Formula & Theory & Remark & Work of separation [J/m²] \\
\hline
BL Sc2NiSe4 & ML-r²SCAN+rVV10 & this method failed a lab check & 0.33 \\
BL Ge3Se4 & ML-r²SCAN+rVV10 & this method failed a lab check & 0.34 \\
bilayer HfBr3 & ML-r²SCAN+rVV10 & this method failed a lab check & 0.21 \\
BL Ca2CuO2I2 & ML-r²SCAN+rVV10 & this method failed a lab check & 0.25 \\
BL FeNi2Te3 & ML-r²SCAN+rVV10 & this method failed a lab check & 0.40 \\
BL InS3 & ML-r²SCAN+rVV10 & this method failed a lab check & 0.31 \\
BL MnPS4 & ML-r²SCAN+rVV10 & this method failed a lab check & 0.26 \\
BL Pb5S2I6 & ML-r²SCAN+rVV10 & this method failed a lab check & 0.22 \\
BL TaInTe5 & ML-r²SCAN+rVV10 & this method failed a lab check & 0.32 \\
BL LuCl(SeH)2 & ML-r²SCAN+rVV10 & this method failed a lab check & 0.40 \\
BL Zr5P2S4 & ML-r²SCAN+rVV10 & this method failed a lab check & 0.37 \\
BL Li2TeO3 & ML-r²SCAN+rVV10 & this method failed a lab check & 0.27 \\